Machine-learning estimates, not calculations

[surrogate HSE06] monoclinic HfO2, nearest-neighbour configuration of a vacant O site and Hf substituting for O: binding energy for E_F pinned at the host's own trapped hole's level = -1.46 eV
[ML-predicted HSE06] 4H-SiC, B_Si-Nb_C complex: binding energy (positive if they attract) (Fermi level at the valence band's top) = 2.3 eV
[ML-estimated HSE06] β-Ga2O3, 1NN complex of a single Ba atom replacing Ga with the Si_O substitutional defect: charge-conserving binding energy for Ba_Ga(-1) + Si_O(+1) → Ba_Ga–Si_O(0) = 1.43 eV
[ML-predicted HSE06] α-Al2O3, Zn at an Al site beside a B atom occupying an Al site: association energy for B_Al(+1) + Zn_Al(+1) → B_Al–Zn_Al(+2) = 0.29 eV
[surrogate HSE06] wurtzite GaN, complex of I replacing a N atom and a H atom at an interstitial site: complex binding energy with E_F at the conduction band's bottom = 1.17 eV
[estimated HSE06] HfZrO4 (Pc), Mg_Hf-H_i pair, an ordered alloy: binding energy associated with Mg_Hf(0) + H_i(+1) → Mg_Hf–H_i(+1) = 0.65 eV
[surrogate HSE06] wurtzite AlN, Cr interstitial with the N interstitial as its nearest neighbour: binding energy of the -2 complex = 2.08 eV
[surrogate HSE06] BN (F-43m), Be on B's site next to Na on B's site: binding energy of the pair in charge state 0 = 1.04 eV
[ML-estimated HSE06] zinc-blende GaAs, nearest-neighbor pair of an O_i interstitial and Se on the As site: complex binding energy for total charge +1 = 0.11 eV
[ML-predicted HSE06] monoclinic ZrO2, single C interstitial with the F_O substitutional defect as its nearest neighbour: pair binding energy (F_O(+1) + C_i(-2) → F_O–C_i(-1)) = 0.79 eV
[estimated HSE06] wurtzite ZnO, complex of Ta on the Zn site and a Zr_Zn substitution: binding energy associated with Ta_Zn(+1) + Zr_Zn(+2) + e⁻ → Ta_Zn–Zr_Zn(+2) = -0.37 eV
[ML-DFT-HSE06] elemental silicon, complex formed by a vanadium interstitial defect and substitutional Ge: binding energy (positive if they attract) (Ge_Si(0) + vanadium_i(+1) → Ge_Si–vanadium_i(+1)) = 0.06 eV